Task: estimate the ML-r²SCAN result for a solid solution of oxygen in palladium at a temperature of 600 K.
Answer: segregation free energy at grain boundaries (ΔF<sub>seg</sub>) -0.6 eV

Q: What does ML-r2SCAN+rVV10 give for BeAl<sub>4</sub>GaBiS<sub>10</sub> (space group R3) (at 300 K)?
A: The isotopically pure κ<sub>ph</sub> is 2.6 W/m·K.

Q: What does ML-r²SCAN give for BaBi<sub>2</sub>O<sub>4</sub> (space group P1)?
A: The shear modulus is 14 GPa.

Task: estimate the ML-r2SCAN+U+rVV10 result for MnAuAlO4 (space group R-3).
Answer: formation energy from the elements -1.9 eV atom⁻¹

Q: What does ML-r²SCAN give for V<sub>2</sub>Mn<sub>3</sub>C<sub>3</sub> (space group C2/m)?
A: The bulk elastic modulus is 159 GPa.

Q: What does ML-HSE06 give for SrDy<sub>2</sub>O<sub>4</sub> (space group Pnma)?
A: The high-frequency dielectric constant ε<sub>∞</sub> is 3.7.

Task: estimate the ML-r2SCAN+U result for Mn<sub>2</sub>VSnP<sub>3</sub>O<sub>14</sub> (space group Cc).
Answer: m<sub>h</sub>* 9 mₑ

Q: What does ML-r²SCAN give for the (103) surface of TiRh5As (space group P4/mmm)?
A: The surface formation energy is 2.0 J/m2.

Task: estimate the ML-r2SCAN with HSE06 band edges result for a lanthanum atom occupying a barium lattice site in BaSr<sub>2</sub>O<sub>3</sub> (space group Immm) (in the growth that favours it most) (remark: further charges may be stable).
Answer: defect formation energy E^f for a mid-gap Fermi level -1.7 eV

Q: What does ML-r2SCAN+rVV10 give for a-Si–B–C–N (32 at.% Si, 16 at.% B, 24 at.% C and 28 at.% N, 2.525 g/cm3) (remark: a learned potential made the glass)?
A: The energy of formation ΔE<sub>f</sub> is -0.3 eV atom⁻¹.

Task: estimate the ML-r²SCAN result for amorphous Fe40Mo29Al18Zr13 (remark: a learned potential made the glass).
Answer: energy of formation ΔE<sub>f</sub> 0.1 eV atom⁻¹

Q: What does ML-r²SCAN give for a-Al<sub>0.8</sub>Mg<sub>0.15</sub>Si<sub>0.05</sub>O<sub>1.45</sub> (remark: a learned potential made the glass)?
A: The per-atom formation energy is -3.1 eV atom⁻¹.

Q: What does ML-r²SCAN give for ZnAlAsSe (space group R3m) (remark: without LO-TO splitting)?
A: The highest optical phonon frequency at Γ is 376 cm⁻¹.

Q: What does ML-r²SCAN give for Sc2BiSe (space group R-3m)?
A: The electron-phonon resistivity at 300 K is 42 μΩ·cm.

Task: estimate the ML model of the study of adsorption in HSE06 (starting from r2SCAN+rVV10's structures) result for a BaMn<sub>3</sub>S<sub>4</sub>(0001) slab (space group P3<sub>1</sub>21).
Answer: E<sub>ad</sub> of H using HSE06 0.3 eV

Task: estimate the ML-HSE06 + SOC result for GaAs/In0.5625Al0.4375As on GaAs(001) (remark: this method failed a lab check).
Answer: conduction-band offset (In<sub>0.5625</sub>Al<sub>0.4375</sub>As minus GaAs) 0.0 eV

Q: What does ML-r²SCAN give for a WRe(111) slab (space group Cmmm)?
A: The work function is 4.8 eV.

Q: What does ML-r²SCAN give for MgNi<sub>3</sub>O<sub>4</sub> (space group P-31c)?
A: The average linear thermal expansion coefficient at 300 K is 10 ppm/°C.

Q: What does ML-r²SCAN give for the Pd_Ag–Ag_Pd double antisite in Sc<sub>4</sub>PdAg<sub>3</sub> (space group P4/mmm) (charge: 0)?
A: The swap energy ΔE<sub>swap</sub> for two nearby atoms is 0.1 eV.

Q: What does an ML model of a dielectric-dependent hybrid + SOC give for the PbHfO<sub>3</sub>/BaTi<sub>0.25</sub>Ge<sub>0.75</sub>O<sub>3</sub> interface, pseudomorphic on KTa<sub>0.5</sub>Sb<sub>0.5</sub>O<sub>3</sub>(001) (remark: this method failed a lab check)?
A: The conduction-band offset (BaTi<sub>0.25</sub>Ge<sub>0.75</sub>O<sub>3</sub> minus PbHfO<sub>3</sub>) is -0.7 eV.

Q: What does an ML model of a learned potential give for a-Sr<sub>0.42</sub>Al<sub>0.3</sub>Si<sub>0.28</sub>O<sub>1.43</sub>?
A: The mass per unit volume is 3.5 g/cm3.

Q: What does ML-r²SCAN give for a-Al<sub>2</sub>O<sub>3</sub> with a Zr<sub>3</sub>Pd metal gate (remark: a learned potential made the glass; this method failed a lab check)?
A: The eWF is 3.7 eV.

Task: estimate the ML-r²SCAN result for a-HfSiO<sub>4</sub> with a crystalline TaZr metal gate (remark: a learned potential made the glass).
Answer: unrelaxed W<sub>ad</sub> 2.8 J/m2

Q: What does ML-r²SCAN give for AlGaN<sub>2</sub>(000-1) contacted by Nb<sub>3</sub>Sb?
A: The specific interfacial energy is 0.8 J/m2.